Surrogate-model predictions

formula & symmetry & system & method & remark & result \\
\hline
hexagonal La2O3 & P-3m1 & Ge-on-La substitution paired with the Te_O substitutional defect at nearest-neighbour distance & surrogate HSE06 & shallow levels aren't counted & energy of the +5/+3 transition above the valence band top 1.12 eV \\
monoclinic HfO2 & - & interstitial Fe paired with interstitial H at nearest-neighbour distance & surrogate HSE06 & shallow levels aren't counted & position of the +4/+3 level above the VBM 1.55 eV \\
alpha-Al2O3 & R-3c & first-neighbour pair formed by O at an interstitial site and one Mn atom in an interstitial position & estimated HSE06 & shallow levels aren't counted & +1/0 level, VBM-referenced 3.67 eV \\
wurtzite GaN & P63mc & extra, interstitial Be atom beside Sn at a Ga site & ML-HSE06 & shallow levels aren't counted & thermodynamic charge transition level (+3/+1) from the valence band 2.64 eV \\
wurtzite AlN & P63mc & Sn_Al-H_i complex & estimated HSE06 & shallow levels aren't counted & thermodynamic charge transition level (0/-2) from the valence band 5.11 eV \\
diamond & - & K_C-Mn_i complex & estimated HSE06 & shallow levels aren't counted & +2/+1 ionization level above the VBM 0.74 eV \\
diamond cubic Si & Fd-3m & interstitial C next to interstitial vanadium (V, which isn't a vacancy) & ML-estimated hybrid DFT (HSE06) & shallow levels aren't counted & transition level above valence band (+1/0) 0.77 eV \\
bixbyite In2O3 & - & interstitial K paired with a Ni_i interstitial & surrogate HSE06 & shallow levels aren't counted & +3/+2 level, VBM-referenced 1.78 eV \\